Estimates for ideal, clean interfaces

Within ML-estimated r2SCAN+rVV10, P-6m2 LiPd(10-10) on Cmcm KCuO2(110) (remark: this method failed a lab check: work of separation) is found to have an interfacial work of separation of 1.3 J/m².
Within ML-estimated r2SCAN+rVV10, Fm-3m NiSi2(111) on Pm-3m ScPd3(100) is found to have an interfacial work of separation of 3.4 J/m².
Within ML-estimated r2SCAN+rVV10, Cd(0001) on Mg-ended MgB2(0001) (aluminium diboride structure) (remark: this method has passed no lab check, and failed one on pairs that react) is found to have an interfacial work of separation of 1.5 J/m².
a film of orthorhombic Cu₃Al(100) on rhombohedral CsICl₂(011̄2) was studied in ML-estimated r2SCAN+rVV10 (remark: this method failed a lab check: work of separation), where its interfacial work of separation equals 0.9 J/m².
Within ML-estimated r2SCAN+rVV10, a film of tetragonal TaAs(103) on hexagonal LiPd(101̄1) is found to have an interfacial work of separation of 2 J/m².
Within ML-estimated r2SCAN+rVV10, P6/mmm NbB2(10-11) on R-3c MgCO3(10-14) (remark: this method failed a lab check: work of separation) is found to have an interfacial work of separation of 0.5 J/m².
Within ML-estimated r2SCAN+rVV10, a film of orthorhombic V₃B₄(110) on cubic HfN(100) is found to have an interfacial work of separation of 2.8 J/m².
Within ML-estimated r2SCAN+rVV10, P-3m1 Ta2C(0001) on Pm-3m ErMg(100) is found to have an interfacial work of separation of 3.1 J/m².
Pm-3n Mo3Si(100) on Fm-3m PbSe(100) was studied in ML-estimated r2SCAN+rVV10 (remark: this method failed a lab check: work of separation), where its interfacial work of separation equals 2 J/m².
Within ML-estimated r2SCAN+rVV10, Pm-3m MgPd(111) on P6/mmm YCu5(10-10) is found to have an interfacial work of separation of 2.8 J/m².
a film of hexagonal YGa₂(101̄1) on tetragonal FePt(100) was studied in ML-estimated r2SCAN+rVV10, where its interfacial work of separation equals 3.3 J/m².
R-3 ZnSnF6(01-12) on I-42d AgInSe2(101) was studied in ML-estimated r2SCAN+rVV10, where its interfacial work of separation equals 0.4 J/m².
Im-3m Nb(110) on P63mc MoN(10-10) was studied in ML-estimated r2SCAN+rVV10, where its interfacial work of separation equals 4.8 J/m².
Within ML-estimated r2SCAN+rVV10, a film of orthorhombic SrN₆(001) on monoclinic Al₂O₃(100) is found to have an interfacial work of separation of 0.4 J/m².
a film of orthorhombic AuSn₄(010) on orthorhombic RuSb₂(101) was studied in ML-estimated r2SCAN+rVV10 (remark: this method failed a lab check: work of separation), where its interfacial work of separation equals 1.5 J/m².
Im-3m Ta(110) on Pnma Co2Si(100) was studied in ML-estimated r2SCAN+rVV10, where its interfacial work of separation equals 5.4 J/m².
Within ML-estimated r2SCAN+rVV10, Pm-3m TmTl(111) on Fm-3m CoSi2(110) is found to have an interfacial work of separation of 2.7 J/m².
Within ML-estimated r2SCAN+rVV10, Im-3m Ir3Ge7(100) on F-43m ScPdSb(100) (remark: this method failed a lab check: work of separation) is found to have an interfacial work of separation of 2.1 J/m².
a film of hexagonal WSe₂(0001) on tetragonal Cs₂HgO₂(001) was studied in ML-estimated r2SCAN+rVV10, where its interfacial work of separation equals 0.3 J/m².
a film of orthorhombic IrSi(011) on rhombohedral Sb₂TeSe₂(0001) was studied in ML-estimated r2SCAN+rVV10 (remark: this method failed a lab check: work of separation), where its interfacial work of separation equals 0.6 J/m².
Within ML-estimated r2SCAN+rVV10, a film of trigonal Ta₂C(101̄0) on cubic TmIn₃(100) is found to have an interfacial work of separation of 3.6 J/m².
Within ML-estimated r2SCAN+rVV10, a film of monoclinic HfO₂(101̄) on orthorhombic TlI(010) is found to have an interfacial work of separation of 0.5 J/m².
a film of cubic CoSi₂(111) on cubic Ra(110) was studied in ML-estimated r2SCAN+rVV10, where its interfacial work of separation equals 1.7 J/m².
Within ML-estimated r2SCAN+rVV10, Pm-3m ScAl3(111) on P6422 TaSi2(0001) is found to have an interfacial work of separation of 3.4 J/m².